Surrogate-model predictions

Within ML-estimated r2SCAN+rVV10, HfW2(110) on AlN(11-20) (remark: this method failed a lab check: work of separation) is found to have a W_sep of 2.78 J m⁻². Within ML-estimated r2SCAN+rVV10, Cmcm ZrTe5(010) on R-3m Bi2Se3(0001) (remark: this method failed a lab check: work of separation) is found to have a W_sep of 0.2 J m⁻². the Pb(001)/antifluorite-type Na2O(110) interface was studied in ML-estimated r2SCAN+rVV10 (remark: this method failed a lab check: a work of adhesion's change between two substrates), where its W_sep equals 0.66 J m⁻². Nb3Pt(100) on Hf5Te4(100) was studied in ML-estimated r2SCAN+rVV10, where its W_sep equals 2.01 J m⁻².